Learned estimates of DFT results for materials that may not exist

- La3Co4Al2 (space group P4_332): ML-r2SCAN CIE 1976 lightness 80.6
- NbV3Ga2 (space group C2/m): ML-r2SCAN CIE 1976 lightness 78.7
- CuInRh2 (space group P4/mmm): ML-r2SCAN CIE 1976 lightness 79.5
- V8Co16Ni2Pd (space group P-62m): ML-r2SCAN CIE 1976 lightness 84.0
- Ga5Rh4Si6 (space group Immm): ML-r2SCAN CIE 1976 lightness 74.6
- ψ-Au3In2: ML-r2SCAN CIE 1976 lightness 89.5
- Mg5Zr4Al3Fe2 (space group Pmn2_1): ML-r2SCAN CIE 1976 lightness 80.4
- Sr2Rh12P7 (space group P-3): ML-r2SCAN CIE 1976 lightness 77.7
- Ni4PdAlSb (space group P4/mmm): ML-r2SCAN CIE 1976 lightness 83.0
- Ag6Te2S (space group C2/m): ML-r2SCAN CIE 1976 lightness 66.3
- Mg6Al8GaAg12Au6 (space group P1): ML-r2SCAN CIE 1976 lightness 85.1
- Y2Ti10Ru8Rh3 (space group P-1): ML-r2SCAN CIE 1976 lightness 79.3
- Ti3Rh2Co (space group Cmmm): ML-r2SCAN CIE 1976 lightness 74.2
- Mg2Pt5Bi (space group Pbam): ML-r2SCAN CIE 1976 lightness 85.3
- CaLa2Sb2 (space group P31m): ML-r2SCAN CIE 1976 lightness 65.6
- SrLa3Mg4Cu8Si8 (space group I4/mmm): ML-r2SCAN CIE 1976 lightness 74.8